Wherever a method is named below, the value is a machine-learned estimate of what it would give, not a calculation or measurement. Some random noise has been added.

In this work, the segregation energy per dopant atom for Sn substituting for Si at the Si(001) face beneath a layer of BaGe (relaxed from COD 2311050) (remark: an idealized interface) at the estimated r2SCAN level is about -0.70 eV.
Within estimated HSE06, the pairing energy (isolated neutral defects minus neutral pair, positive if bound) for one Au atom in place of a host Hf atom directly beside the Sn-on-Hf substitution in hafnon, HfSiO4 comes to 0.6 eV.
Within the estimated r2SCAN+rVV10 approximation, the separation energy per unit area (after relaxation, impurity kept on the side that minimizes the energy) for Ru(0001) on PbO(001) (litharge structure) with Cl at a coverage of 0.47 ML between them (remark: this method failed a lab check: a work of adhesion's change between two substrates) takes the value 0.44 J/m2.
Estimated r2SCAN | an interface between amorphous Lu2O3 and Ge(001) containing the N interstitial (remark: an idealized interface; a learned potential made the glass) | segregation energy (best interface site versus semiconductor bulk, negative values favour pile-up) | about -1.50 eV
In the estimated r2SCAN+rVV10 description of Cr(110)/Sn-ended Zr2SnC(0001) (211 MAX structure) with H impurities at 2.0e14 cm⁻² between film and substrate (remark: this method has passed no lab check, and failed one on pairs that react), the work of separation after relaxation is 2.8 J/m².
Next is the Cu3Au(111)/C49-type TiSi2(111) interface after the addition of N at a coverage of 2/3 ML (remark: this method has passed no lab check, and failed one on pairs that react), where estimated r2SCAN+rVV10 puts the relaxed film-substrate work of separation at 1.19 J/m².
The table lists the estimated r2SCAN+rVV10 work of separation (relaxed separated slabs minus the joined interface, per unit area, with the impurity on its preferred side) for Rh(001) in contact with polar orthorhombic hafnia-type ZrO2(100) across an interface containing N at 1.9 atoms per nm² (remark: this method failed a lab check: a work of adhesion's change between two substrates) as about 1.5 J/m².
The value we adopt for the estimated HSE06 pair binding energy (neutral charge states, negative if unbound) of interstitial Ru adjacent to an interstitial Sc atom in orthorhombic Si2N2O is 2.28 eV.
Q: What is the estimated r2SCAN solute segregation energy (energy with the dopant at its preferred interface site less that with it in the semiconductor) for the vanadium interstitial sitting between the Cr film and the Si(111) surface (remark: an idealized interface)? A: -3.58 eV.
Q: What is the estimated r2SCAN relaxed work of separation for a film of W(110) on ZrO2(110) (polar orthorhombic hafnia structure) with 0.55 ML of O at the interface (remark: not checked against measurements)? A: about 1.10 J/m2.
Estimated HSE06 | a defect pair in fluorite CeO2 with the Ce vacancy next to Ga occupying one Ce site | binding energy (separated minus paired, all defects neutral) | -0.2 eV
Applied to Al(001) bonded to corundum-type Al2O3(0001) with P at 7.2 atoms per nm² in between (remark: this method failed a lab check: a work of adhesion's change between two substrates), estimated r2SCAN+rVV10 gives the relaxed interfacial work of separation as 1.4 J/m2.
The bulk-to-interface transfer energy (dopant energy at the best interface site minus that in the semiconductor) obtained with estimated r2SCAN for a substitutional N atom placed at the WGe2-on-Si(110) interface (remark: an idealized interface) is about -1.67 eV.
